ML-DFT (r2SCAN) predicts that melt-quenched amorphous Fe50Zn18N32 (at.%) (remark: a learned potential made the glass) has a mass density of 6.48 g/cm³.

ML-DFT (r2SCAN) gives a (10-11) slab of trigonal Be2CaAs2 (space group P-3m1, no. 164) a surface energy of 0.48 J/m2.

ML-r²SCAN with HSE06 band edges gives ErS on AlSb(001) (remark: this method failed a lab check; 4f levels left out) a barrier height Φ_Bn of 1.19 eV.

ML-r²SCAN+rVV10 predicts that RbInTeSe (space group Fmmm) has an electron band mass of 0.35 m_0.

ML-DFT (r2SCAN) predicts that monoclinic Al2InN3 (space group Cc, no. 9) has a shear modulus G of 99 GPa.

ML-r²SCAN+rVV10 predicts that P-3m1 SrMg2As2(10-11) on I4/mmm VNi3(112) (remark: this method failed a lab check) has a separation work of 1.82 J/m2.

ML-r²SCAN+rVV10 predicts that rhombohedral V2Sr3O8 (space group R-3m, no. 166) has a mean κ_lat at room temperature with no phonon–isotope scattering (r2SCAN phonon BTE) of 1.32 W/m·K.

ML-r²SCAN+rVV10 predicts that amorphous Si52Ir28B20 oxide (remark: a learned potential made the glass) has a tensile modulus of 58 GPa.

ML-HSE06 + SOC predicts that Si0.1875Ge0.8125/Si0.4375Ge0.5625 on GaAs(001) (remark: this method failed a lab check) has a ΔE_v (Si0.1875Ge0.8125 relative to Si0.4375Ge0.5625) of 0.15 eV.

ML-DFT (r2SCAN) predicts that Ba2SCl2 (space group Pnma) has a predicted bandgap of 3.21 eV.

ML-DFT (r2SCAN) gives the selenium–cobalt anti-site defect pair in orthorhombic CoVSe4 (space group Pbam, no. 55) (charge: 0) an energy required to interchange two atoms on nearby lattice sites of 2.99 eV.

ML-DFT (r2SCAN) gives rhombohedral RhIrNi8FeAl (space group R3m, no. 160) a plasma frequency ω_p of 3.83 eV.